Estimates from a network trained on simulations (not calculations):

ML-r2SCAN+rVV10 run on two-layer LuSe3 slab (remark: this method failed a lab check) finished: work of adhesion = 0.385 J m⁻²
ML-HSE06+SOC run on In0.9375Ga0.0625As0.5625P0.4375/ZnCdSe (Zn content 31.25%) interface on GaSb(001) (remark: this method failed a lab check) finished: barrier height for holes going from In0.9375Ga0.0625As0.5625P0.4375 to Zn0.3125Cd0.6875Se = 0.62 eV
ML-DFT-r2SCAN run on Ti3Nb2Si3 (10-12) [P63/mcm, #193] finished: work function = 4.17 eV
ML-r2SCAN+rVV10 run on CuP4S3Cl [Pbcm, #57] finished: CBM effective mass = 1.76 m_e
ML-DFT-HSE06 run on NaMn2AsO6 [R3] finished: estimated bandgap energy = 2.23 eV
ML-r2SCAN+rVV10 run on POF (101) [P212121, #19] finished: ionisation energy = 6.77 eV
ML-DFT-r2SCAN run on VNi2B4 [Immm, #71] finished: shear modulus of elasticity = 165 GPa
ML-r2SCAN+rVV10 run on EuSn2I6 (11-20) [R-3m, #166] finished: surface formation energy = 0.22 J m⁻²
ML-r2SCAN+rVV10 with HSE06 band edges run on tetragonal Mo3B2(100) on top of cubic BeS(100), fit 2 (remark: this method failed a lab check) finished: n-type Schottky barrier height = 1.74 eV
an ML model of a dielectric-dependent hybrid+SOC run on PbHfO3/YSc0.5Lu0.5O3 on AgNbO3(001) (remark: this method failed a lab check) finished: barrier height for electrons going from PbHfO3 to YSc0.5Lu0.5O3 = 3.21 eV
ML-r2SCAN with HSE06 band edges run on IrSbTe [P213], F on Te's site, in the growth that favours it most (remark: further charges may be stable) finished: defect formation energy with EF halfway between the VBM and CBM = 2.17 eV
ML-r2SCAN+rVV10 run on (H3O)2MnF6 (100) [C2/c, #15] finished: surface formation energy = 0.26 J m⁻²
ML-DFT-r2SCAN run on NdCo2In [Pmma, #51] finished: plasma energy = 2.73 eV
ML-r2SCAN+rVV10 with HSE06 band edges run on cubic perovskite-type KMgF3(110)–Rh(111) interface finished: n-type Schottky barrier height = 3.83 eV
ML-DFT-r2SCAN run on ordered ZrGe0.125Si0.875 [P-1, #2] finished: shear modulus of elasticity = 97 GPa
ML-r2SCAN+rVV10 run on CsVPS5 [P-1, #2] finished: enthalpy of formation = -0.92 eV per atom